{"compound": "SrMo2O7", "space_group": "P1", "system": "O_i center", "method": "ML-HSE06", "remark": "further charges may be stable", "charge-state transition level (0/−1) referenced to the VBM [eV]": 2.5}
{"compound": "molybdenum sulfide selenide (MoSeS)", "space_group": "P63mc", "system": "Re_Mo center", "method": "ML-r2SCAN+rVV10 with HSE06 band edges", "remark": "further charges may be stable", "charge-state transition level (0/−1) referenced to the VBM [eV]": 1.3}
{"compound": "Hf3ZrO8", "space_group": "P1", "system": "Al_Zr center", "method": "ML-r2SCAN with HSE06 band edges", "remark": "further charges may be stable", "charge-state transition level (0/−1) referenced to the VBM [eV]": 1.1}
{"compound": "AgCd2InSe4", "space_group": "I-42m", "system": "Mg_In center", "method": "ML-r2SCAN+rVV10 with HSE06 band edges", "remark": "further charges may be stable", "charge-state transition level (0/−1) referenced to the VBM [eV]": 0.0}
{"compound": "silver antimony sulfide (AgSbS2)", "space_group": "C2/c", "system": "S_Sb center", "method": "ML-HSE06", "remark": "further charges may be stable", "charge-state transition level (0/−1) referenced to the VBM [eV]": 0.8}
{"compound": "Sr6Pd5O15", "space_group": "C2", "system": "N_O center", "method": "ML-HSE06", "remark": "further charges may be stable", "charge-state transition level (0/−1) referenced to the VBM [eV]": 1.2}
{"compound": "Cu2ZnSiTe4", "space_group": "I-42m", "system": "B_Si center", "method": "ML-r2SCAN+rVV10 with HSE06 band edges", "remark": "further charges may be stable", "charge-state transition level (0/−1) referenced to the VBM [eV]": 0.0}
{"compound": "distrontium germanide (Sr2Ge)", "space_group": "Pnma", "system": "V_Sr center", "method": "ML-r2SCAN with HSE06 band edges", "remark": "further charges may be stable", "charge-state transition level (0/−1) referenced to the VBM [eV]": 0.0}